Mn3Al electrode on ZrO2 / ML-r2SCAN (remark: a learned potential made the glass; this method failed a lab check) / effective work function: 3.93 eV
NiSb electrode on Al2O3 / ML-r2SCAN (remark: a learned potential made the glass; this method failed a lab check) / effective work function: 4.77 eV
Ca3Zn on amorphous ZrO2 / ML-r2SCAN (remark: a learned potential made the glass; this method failed a lab check) / effective work function: 3.54 eV
IrBe electrode on HfO2, with 7 O/nm² at the interface / ML-r2SCAN (remark: a learned potential made the glass; this method failed a lab check) / effective work function: 4.69 eV
Au3W electrode on HfSiO4 / ML-r2SCAN (remark: a learned potential made the glass; this method failed a lab check) / effective work function: 4.79 eV
Ta3Ir electrode on HfO2 / ML-r2SCAN (remark: a learned potential made the glass; this method failed a lab check) / effective work function: 3.77 eV
crystalline Re on amorphous SiO2 / ML-r2SCAN (remark: a learned potential made the glass; this method failed a lab check) / effective work function: 4.55 eV
crystalline CuIr electrode on HfSiO4, with 2 O/nm² at the interface / ML-r2SCAN (remark: a learned potential made the glass; this method failed a lab check) / effective work function: 5.54 eV
largely disordered Mo3Ca on amorphous ZrO2 with 4.5 O/nm² between them / ML-r2SCAN (remark: a learned potential made the glass; this method failed a lab check) / effective work function: 3.54 eV
Ag3Pt electrode on SiO2 / ML-r2SCAN (remark: a learned potential made the glass; this method failed a lab check) / effective work function: 4.05 eV
crystalline Ta3Ru electrode on ZrO2, with 7 O/nm² at the interface / ML-r2SCAN (remark: a learned potential made the glass; this method failed a lab check) / effective work function: 3.97 eV
largely disordered Ba3In electrode on HfO2, with 7 O/nm² at the interface / ML-r2SCAN (remark: a learned potential made the glass; this method failed a lab check) / effective work function: 3.41 eV
BaCa on amorphous SiO2 / ML-r2SCAN (remark: a learned potential made the glass; this method failed a lab check) / effective work function: 2.84 eV
Lu3Al electrode on SiO2 / ML-r2SCAN (remark: a learned potential made the glass; this method failed a lab check) / effective work function: 3.39 eV
Nb3Ni electrode on Al2O3, with 4.5 O/nm² at the interface / ML-r2SCAN (remark: a learned potential made the glass; this method failed a lab check) / effective work function: 4.17 eV
crystalline Zr3WC4 electrode on Al2O3 / ML-r2SCAN (remark: a learned potential made the glass; this method failed a lab check) / effective work function: 3.83 eV
crystalline Ti3Mo on amorphous HfO2 / ML-r2SCAN (remark: a learned potential made the glass; this method failed a lab check) / effective work function: 3.64 eV
WTa electrode on SiO2 / ML-r2SCAN (remark: a learned potential made the glass; this method failed a lab check) / effective work function: 4.08 eV
largely disordered CaMo on amorphous HfO2 / ML-r2SCAN (remark: a learned potential made the glass; this method failed a lab check) / effective work function: 3.33 eV
Ta3Sn on amorphous ZrO2 / ML-r2SCAN (remark: a learned potential made the glass; this method failed a lab check) / effective work function: 4.11 eV
Mo3Sb electrode on HfO2 / ML-r2SCAN (remark: a learned potential made the glass; this method failed a lab check) / effective work function: 4.12 eV
largely disordered ScTc electrode on ZrO2 / ML-r2SCAN (remark: a learned potential made the glass; this method failed a lab check) / effective work function: 3.53 eV
crystalline PdC electrode on HfO2 / ML-r2SCAN (remark: a learned potential made the glass; this method failed a lab check) / effective work function: 4.38 eV
PtW electrode on SiO2 / ML-r2SCAN (remark: a learned potential made the glass; this method failed a lab check) / effective work function: 4.66 eV
crystalline Ti3HfN4 electrode on HfO2, with 4.5 O/nm² at the interface / ML-r2SCAN (remark: a learned potential made the glass; this method failed a lab check) / effective work function: 4.80 eV
largely disordered Hf3Pt electrode on ZrO2, with 7 O/nm² at the interface / ML-r2SCAN (remark: a learned potential made the glass; this method failed a lab check) / effective work function: 3.56 eV
crystalline W3Mo electrode on ZrO2, with 4.5 O/nm² at the interface / ML-r2SCAN (remark: a learned potential made the glass; this method failed a lab check) / effective work function: 4.13 eV
largely disordered La electrode on Al2O3 / ML-r2SCAN (remark: a learned potential made the glass; this method failed a lab check) / effective work function: 3.36 eV
Re3Fe electrode on HfO2 / ML-r2SCAN (remark: a learned potential made the glass; this method failed a lab check) / effective work function: 4.13 eV
Hf3Si electrode on HfO2, with 4.5 O/nm² at the interface / ML-r2SCAN (remark: a learned potential made the glass; this method failed a lab check) / effective work function: 3.58 eV
crystalline Ni3Al electrode on ZrO2 / ML-r2SCAN (remark: a learned potential made the glass; this method failed a lab check) / effective work function: 4.25 eV
crystalline Ti3NbN4 electrode on Al2O3, with 4.5 O/nm² at the interface / ML-r2SCAN (remark: a learned potential made the glass; this method failed a lab check) / effective work function: 5.31 eV